Machine-learning estimates, not calculations

When Be on In's site next to Nb on In's site in zinc-blende InP is calculated with ML-predicted HSE06, the binding energy (positive if they attract) (Be_In(-1) + Nb_In(+2) → Be_In–Nb_In(+1)) is 0.54 eV.
When Nb migration by the interstitial mechanism in ZrO2 [P42/nmc] (tetragonal, charge +1) is calculated with ML-r2SCAN, the diffusion barrier is 1.84 eV.
We ran ML-predicted HSE06 on the F_i-O_i complex in low quartz (SiO2) and found that its binding energy (attraction positive) for F_i(-1) + O_i(-2) → F_i–O_i(-3) is -1.01 eV.
When As on O's site next to interstitial H in alpha-Al2O3 [R-3c] is calculated with estimated HSE06, the binding energy of the pair in charge state +4 is -0.53 eV.
When iron migration by the interstitial mechanism in GeO2 [P42/mnm] (rutile, charge +2) is calculated with ML-predicted r2SCAN, the migration barrier is 1.07 eV.
We ran ML-HSE06 on Cr_int in the +2 charge state in ZnSe (zinc-blende) and found that its diffusion barrier is 0.72 eV.
We ran surrogate HSE06 on the 1NN complex of As on the Sn sublattice with Zr at a site normally held by Sn in litharge-type SnO and found that its neutral-state association energy is 0.13 eV.
When Ba substituting for Ga paired with substitutional N on the O sublattice in crystalline InGaZnO4, with Ga and Zn ordered in rows is calculated with ML-predicted HSE06 (remark: shallow levels aren't counted), the energy of the +4/+3 transition below the conduction band bottom is 1.85 eV.
We ran ML-predicted HSE06 on the Co interstitial directly beside one F atom in an interstitial position in 4H-SiC (remark: shallow levels aren't counted) and found that its ε(0/-1) − E_V is 2.93 eV.
We ran ML-estimated HSE06 on a single P atom replacing Hf directly beside an interstitial O atom in monoclinic HfO2 and found that its binding energy (positive if they attract) (P_Hf(-1) + O_i(-2) → P_Hf–O_i(-3)) is 0.47 eV.
We ran surrogate HSE06 on a complex of Al at a W site and a Se_S substitution in 2H-WS2 [P63/mmc] and found that its binding energy when E_F lies at the valence band's top is 0.02 eV.
We ran ML-predicted HSE06 on a complex of Ca at a site normally held by Mo and Re at a site normally held by Mo at nearest-neighbour separation in molybdenite (MoS2) [P63/mmc] (remark: shallow levels aren't counted) and found that its 0/-1 level relative to the VBM is 0.21 eV.
When Sb at a site normally held by W directly beside Ag at a site normally held by W in bulk 2H-WSe2 is calculated with surrogate HSE06 (remark: shallow levels aren't counted), the E(-2/-3) − E_VBM is 1.31 eV.
We ran estimated HSE06 on a La_Hf substitution paired with a Lu atom occupying a Zr site in HfZrO4 [Pc] (an ordered alloy) (remark: shallow levels aren't counted) and found that its transition level above valence band (+2/+1) is 0.44 eV.
We ran ML-r2SCAN on interstitially diffusing Ga [0] in ZnTe (zinc-blende) and found that its migration barrier is 0.93 eV.
We ran ML-r2SCAN on the interstitial W atom, q = +6 in YF3 (orthorhombic) and found that its migration barrier is 2.58 eV.